Estimates, from a fitted model

For each compound: ML-estimated highest optical phonon frequency [cm-1]; ML-estimated thermal conductivity λ [W/(m K)]; ML-estimated average volume per atom [Å^3]; ML-estimated Debye temperature [K]; ML-estimated hardness [GPa]
RbAgC2N2 is 2209 1.21 24.9 147 1.26
Cd0.46Mn0.54SeO3 is 804 1.68 14.44 298 2.64
CdSe0.23Te0.77 (F-43m, no. 216) is 171 2.71 31.9 164 0.70
Hf0.98O4SiZr0.02 is 1019 11.3 10.75 621 18.9
Mg2AsPO7 is 1207 4.20 11.21 598 6.9
LaRuB4 is 877 17.1 11.28 595 18.9
Li2Sn2Pt (P-3m1, no. 164) is 367 27.2 18.17 245 3.33
TiFeP is 445 9.7 12.44 541 10.8
Sm2ZnO4 is 635 3.46 14.69 379 6.9
KSbMo2W2S11 is 527 1.86 22.2 229 2.96
Lu2O13S2W2 is 1184 2.27 13.63 278 4.46
Re2B is 516 31.1 11.54 439 17.7
NaGe3TaO9 is 993 2.29 14.08 383 6.6
Hf0.31Ir0.69SiO4 is 1046 5.8 11.65 455 15.4
Tl2GePb3S6 is 370 0.458 27.0 147 0.72
KNdO2 (R-3m, no. 166) is 430 4.05 17.65 369 3.78
LaCoC2 is 1068 6.1 13.84 446 9.5
VIn2 (P6_422, no. 181) is 230 3.29 19.91 257 2.55
NiH4Hf6Cl2N2 is 1207 16.6 13.02 321 7.9
CrAg2Cl5 (Immm) is 345 0.486 22.6 166 0.89
CsAsO3 is 931 1.71 19.94 203 1.78
Ca5SbAs5 is 275 1.31 26.0 290 3.40
Er2Zr2O7 is 786 1.89 12.96 515 12.8
PrSn3Ru is 230 12.4 23.2 232 2.89